Predictions of a model fitted to DFT for known or invented materials.

[ML-r²SCAN shifted to the HSE06 gap] FrY(SeO4)2 in P-3, #147: ideal solar cell efficiency for a 0.5 μm thick absorber with direct absorption only = 0.0 %